Estimates, from a fitted model

Each compound, then its ML-estimated Debye temperature [K]
Ti2RuAu: 317
TbPt2Si2: 252
SmAsPt: 245
Ta0.98Hf0.02: 255
LuCo2B2O: 453
SrRh2Al2: 298
SrSc8In2Si2Ge6: 368
MgNi3N: 342
FeCo2: 442
SmOs3C2: 348
LiCl2Ge (Fm-3m): 231
LaCu2Ga8: 319
LiNi2Si: 455
Ce2P5Au3: 252
MnGa2Co3: 390
Nb0.1Ta0.9C (Fm-3m): 609
AlPOSe3 (P1): 222
Tl2Pd3: 198
CaSi3Rh: 374
LuPbNi: 220
Zr0.85Sn0.15H1.58Se0.39: 404
Hf2.88Ti0.12C: 292
CuNi3C: 372
Li5Al3: 487